Machine-learning estimates, not calculations

surrogate r²SCAN+rVV10 predicts that Pt$_2$Ge(10$\bar{1}$0)/PdGa(100) has a work of separation per unit area of 2.83 J/m².